Estimates, from a fitted model

# ML-estimated band gap energy [electron-volts]; ML-estimated Debye θ [K]
Cs2TiAg2Te4 = 1.52 140
Fe0.64Ni0.36F2 = 5.20 430
As0.8P3.2Ru = 0.42 550
CeMg2Bi2 = 0.18 200
YSbSr2O6 = 4.14 480
LuSBr = 3.94 180
Rb2Ga2Be3As6Ge = 1.21 290
CsBaSb = 1.50 120
Cs2SnGe2O6 (space group P2_1/c, monoclinic) = 3.95 230
Sn6Te10Pb = 0.26 150
Nd1.95La0.05SO2 = 4.32 380
Cu1.92O0.585S0.195N0.3 (space group Pn-3m, cubic) = 1.76 250
KVPbO4 = 3.06 240
In0.48Ga1.52HgSe4 = 1.86 200
Nd3W0.4Mo0.6Cl3O6 = 3.20 330
Pr4Mg3S3N4 = 2.23 370